Estimates, from a fitted model

Columns: ML-estimated bulk modulus [GPa]; ML-estimated mean atomic volume [Å³]; ML-estimated total thermal conductivity [W/(m K)]; ML-estimated modulus of rigidity [GPa]; ML-estimated formation enthalpy [eV/atom]
Br50N2 is 9.1, 32.8, 0.78, 4.18, 0.05
B2LaNa3O6 [P2_1/c] is 71, 12.39, 1.71, 31.2, -2.7
CCoTi3 is 170, 13.30, 17.7, 92, -0.56
O3Os is 188, 12.65, 70, 109, -1.0
K0.26Na1.74MgC2O6 is 65, 10.91, 2.56, 34.9, -2.1
Ru7W is 328, 13.83, 48.4, 185, -0.05
Pd3SiSm is 122, 16.91, 11.0, 47.2, -0.9
Ge6H2O23Rb2Tl6 is 73, 14.51, 1.69, 26.0, -1.4
CrLaN5Zn3 is 140, 12.58, 4.27, 64, -0.60
CoO3Ru [Pnma] is 211, 10.02, 7.1, 69, -1.2
ordered Li0.5Rb1.5RhO3 is 41.3, 17.19, 1.60, 16.4, -1.4
B12Nd [Fm-3m] is 215, 8.30, 73, 191, -0.30
InBS [P63/mmc] is 61, 17.88, 12.3, 34.6, -0.32
Br3C is 8.5, 28.8, 1.53, 4.86, 0.00
CRe2SiTm is 204, 14.97, 14.1, 91, -0.50
Ba3F11K3Pd is 42.8, 18.71, 1.42, 18.2, -3.3
Mg0.99Mn0.01O2H2 is 40.8, 8.19, 15.7, 36.9, -1.9
K3P11Sn6Y2 is 41.5, 26.0, 1.98, 23.5, -0.53
Dy0.9Nd0.1MnO3 is 171, 11.62, 2.51, 74, -3.0
B5F21Lu2 is 23.2, 13.60, 3.22, 15.5, -3.5
Nb8Se3 is 181, 17.27, 13.2, 85, -0.47
Fe8Hf3Ni is 157, 13.67, 14.0, 78, -0.26
ClH4NS6V4 [P6/mmm] is 47.0, 15.10, 3.76, 26.1, -0.8
FGaO [Pmmn] is 127, 10.81, 12.8, 68, -2.6